Calculated results with some random noise added

4H-SiC, Si-site Ge next to a C vacancy (Ge<sub>Si</sub>–V<sub>C</sub>)
functional: approximate DFT-HSE06
(0/1+) defect level below the bottom of the conduction band: 1.16 eV

monoclinic ZrO<sub>2</sub> in P2<sub>1</sub>/c, No. 14, Zr-site Ge next to the F interstitial (Ge<sub>Zr</sub>–F<sub>i</sub>)
functional: approximate DFT-HSE06
remark: Ge_Zr–F_i can rearrange into a lower defect
(1-/0) defect level below the bottom of the conduction band: 2.92 eV

β-Si3N4 in P63/m, vacancy of N next to a vacancy of Si
functional: approximate DFT-HSE06
(3-/1-) defect level below the bottom of the conduction band: 3.63 eV

ferroelectric orthorhombic HfO<sub>2</sub>, Hf-site Sc next to Hf-site Sr (Sc<sub>Hf</sub>–Sr<sub>Hf</sub>)
functional: approximate DFT-HSE06
remark: the host may rearrange around Sc_Hf–Sr_Hf(+2); the host may rearrange around Sc_Hf–Sr_Hf(+1)
(1+/2+) defect level below the bottom of the conduction band: 5.67 eV